# Output of a DFT surrogate (not first-principles results)

ML-r²SCAN+rVV10 with HSE06 band edges run on Fm-3m Pt(111) on P-6m2 InSe(0001) (remark: this method failed a lab check) finished: Schottky barrier Φn = 0.2 eV
ML-r²SCAN+rVV10 with HSE06 band edges run on TiGe₂(010) [Fddd]/BN(0001) [P6₃/mmc] interface (remark: this method failed a lab check) finished: Schottky barrier Φn = 3.1 eV
ML-r²SCAN+rVV10 with HSE06 band edges run on CoPt(001) [P4/mmm]/Cu₃VSe₄(100) [P4̄3m] interface (remark: this method failed a lab check) finished: Schottky barrier Φn = 0.7 eV
ML-r²SCAN+rVV10 with HSE06 band edges run on Nb₅Te₄(100) [I4/m]/InS(100) [Pnnm] interface (remark: this method failed a lab check) finished: Schottky barrier Φn = -0.1 eV